All values below are estimates from a machine-learned model of what the named method would give, not calculations or measurements. Some random noise has been added.

Next is O on Ge's site next to interstitial Au in zinc-blende SiGe (F-43m, an ordered alloy), where ML-predicted DFT-HSE06 puts the binding energy (positive if they attract) (between neutral defects) at about 2.52 eV.
With ML-predicted DFT-HSE06, the E_bind (energy cost of separating the pair) for neutral pair from neutral constituents for a complex of the Ge vacancy and an In dopant on a Ge site (V_Ge–In_Ge) in zincblende SiGe (atomically ordered alloy) is 1.4 eV.
The ML-predicted DFT-HSE06 functional places the complex binding energy for neutral defects (energy cost of separating the pair) for Zn on the Si site adjacent to a Nb interstitial (Zn$_{\mathrm{Si}}$–Nb$_{\mathrm{i}}$) in tetragonal zirconium(IV) silicate (I4$_1$/amd) at 7.9 eV.
ML-predicted r2SCAN+rVV10 impurity-modified work of separation for the Mg(0001)/MoB2(10-14) junction incorporating H at 0.23 monolayer coverage (remark: this method has passed no lab check, and failed one on pairs that react): 2.4 J/m2.
With ML-predicted DFT-HSE06, the incremental interstitial binding energy for Ge containing one Cu atom in an interstitial position attached to the dopant-decorated vacancy SeV (remark: all defects neutral) is 3.0 eV.
The ML-predicted DFT-HSE06 result for the pair binding energy (neutral defects, energy released on pairing) of Pt in an interstitial position paired with Mn in an interstitial position (Pt_i–Mn_i) in 4H-silicon carbide is 2.5 eV.
The value we adopt for the ML-predicted DFT-HSE06 complex binding energy (energy cost of separating the pair) for neutral defects of Bi on Ga's site next to Bi on N's site in wurtzite GaN (P63mc) is 0.5 eV.
The binding energy (positive if they attract) (between neutral defects) that ML-predicted DFT-HSE06 assigns to substitutional fluorine on the phosphorus site paired with substitutional silicon on the phosphorus site (F_P–Si_P) in ZB indium phosphide is 1.48 eV.
The ML-predicted DFT-r2SCAN data give the interfacial work of separation (both surfaces relaxed, impurity retained by the one that binds it more strongly) for the Au(001)/ReB2(10-10) stack with 4.6 C atoms per square nanometre between the layers (remark: not checked against measurements) as 2.18 J/m2.
Checked the ML-predicted DFT-HSE06 attachment energy (one extra neutral interstitial joining a neutral cluster, positive if bound) for Zr at an interstitial site attached to the vacancy-dopant cluster PV in diamond-cubic Ge (Fd-3m) and got 3.2 eV.
For a defect pair of a substitutional P atom and a substitutional Ru atom in Ge, ML-predicted DFT-HSE06 gives the E_b (positive means attraction) for neutral pair from neutral constituents as 1.3 eV.
We consider an extra W atom between lattice sites trapped by a vacancy with three As on neighbouring lattice sites in diamond-cubic Ge, for which the ML-predicted DFT-HSE06 capture energy (drop in energy on adding one neutral interstitial to the neutral cluster) is 2.35 eV.
According to ML-predicted r2SCAN+rVV10, the work of adhesion (energy per area to part the interface into relaxed surfaces, leaving the impurity where the energy is lower) for the interface between In(101) and MgF2(110) containing C at a dose of 6.1e14 cm^-2 (remark: this method failed a lab check: a work of adhesion's change between two substrates) equals 0.6 J/m2.
Turning to a pair made of a substitutional Se impurity at the O site and a Zr interstitial in monoclinic hafnium oxide, the ML-predicted DFT-HSE06 binding energy (positive if they attract) (between neutral defects) amounts to 0.28 eV.
